| Crystal | Symmetry | Case | Functional | Remark | Result |
|---|---|---|---|---|---|
| Ru3DyB2 | P6/mmm, No. 191 | V(Ru)^0, Ru-rich | ML-r2SCAN meta-GGA | - | defect formation energy 2.0 eV |
| cubic Li2S(110) on tetragonal BaSe3(001) | - | - | ML-r²SCAN+rVV10 | this method failed a lab check | work of separation 0.4 J/m² |
| Si(110) with a V2Ga5 overlayer, with Sc segregated at the interface | - | - | ML-r2SCAN meta-GGA | - | interface energy 0.5 J/m² |
| crystalline Zr3HfC4 on amorphous HfSiO4 | - | - | ML-r2SCAN meta-GGA | a learned potential made the glass; this method failed a lab check | effective work function 4.7 eV |